Neural-network predictions for real and hypothetical materials:

We ran ML-r²SCAN with HSE06 band edges on a NiP$_3$/AlGaSb$_2$ (001) Schottky contact (remark: this method failed a lab check) and found that its electron barrier is 0.46 eV.
When Pt2Ge on AlN(0001) is calculated with ML-r²SCAN with HSE06 band edges (remark: this method failed a lab check), the electron barrier is 3.07 eV.
We ran ML-r²SCAN with HSE06 band edges on a WIr$_3$/diamond (110) Schottky contact (remark: this method failed a lab check) and found that its electron barrier is 4.32 eV.
When a MgPd/ZnO (000$\bar{1}$) Schottky contact is calculated with ML-r²SCAN with HSE06 band edges (remark: this method failed a lab check), the electron barrier is 0.12 eV.
When a ScIn$_3$/β-Ga$_2$O$_3$ (001) Schottky contact is calculated with ML-r²SCAN with HSE06 band edges (remark: this method failed a lab check), the electron barrier is -0.07 eV.
When a Ni$_2$Ga$_3$/4H-SiC (0001) Schottky contact is calculated with ML-r²SCAN with HSE06 band edges (remark: this method failed a lab check), the electron barrier is 1.30 eV.
We ran ML-r²SCAN with HSE06 band edges on V2C on Ga2AsSb(110) (remark: this method failed a lab check) and found that its electron barrier is 0.01 eV.
When an α-FeSi$_2$/CdZnTe$_2$ (110) Schottky contact is calculated with ML-r²SCAN with HSE06 band edges (remark: this method failed a lab check), the electron barrier is 0.66 eV.
When a ZrC/diamond (111) Schottky contact is calculated with ML-r²SCAN with HSE06 band edges (remark: this method failed a lab check), the electron barrier is 4.25 eV.
We ran ML-r²SCAN with HSE06 band edges on Pt3Te4 on AlSb(110) (remark: this method failed a lab check) and found that its electron barrier is 1.11 eV.
When a ReO$_3$/AlP (110) Schottky contact is calculated with ML-r²SCAN with HSE06 band edges (remark: this method failed a lab check), the electron barrier is 1.27 eV.
We ran ML-r²SCAN with HSE06 band edges on a Zr$_2$Pd/InAs (110) Schottky contact (remark: this method failed a lab check) and found that its electron barrier is -0.49 eV.
When a VRh$_3$/O-terminated diamond (100) Schottky contact is calculated with ML-r²SCAN with HSE06 band edges (remark: this method failed a lab check), the electron barrier is 3.26 eV.
We ran ML-r²SCAN with HSE06 band edges on Cu3Se2 on In2AsP(001) (remark: this method failed a lab check) and found that its electron barrier is 0.05 eV.
When Mo2N on GaN(10-10) is calculated with ML-r²SCAN with HSE06 band edges (remark: this method failed a lab check), the electron barrier is 0.98 eV.
When a TiNi$_3$/diamond (100) Schottky contact is calculated with ML-r²SCAN with HSE06 band edges (remark: this method failed a lab check), the electron barrier is 4.31 eV.